At the ML-r2SCAN level, SrZnNb2O6F [I-4m2] shows a universal anisotropy index A^U of 1.06.
According to ML-r2SCAN, tetragonal PrRh2B2N [I4/mmm] has a Poisson's ratio σ of 0.329.
According to ML-r²SCAN+SOC, triclinic C16H18CdN12O2S2 [P-1] has a band gap Eg including spin-orbit coupling (r2SCAN) of 3.52 eV.
At the ML-r²SCAN+rVV10 shifted to the HSE06 gap level, monoclinic KGdTeSe4 [P2_1] shows a long-wavelength refractive index of 2.86.
At the ML-r2SCAN level, monoclinic LiCaBiRh7 [Pm] shows a T_lum (film thickness 10 nm) of 18.9 %.
At the ML-r²SCAN+rVV10 level, InTeCl [Pnnm] shows an energy of zero-point lattice vibrations of 23.1 meV atom⁻¹.
At the ML-r2SCAN level, tetragonal Sc4AlGe7 [I-4m2] shows a stiffness matrix element C13 of 50 GPa.
At the ML-r²SCAN+rVV10 level, tetragonal Ag4SnBi2Sb [I4/mmm] shows a predicted electronic band gap Eg with SOC included of 0.00 eV.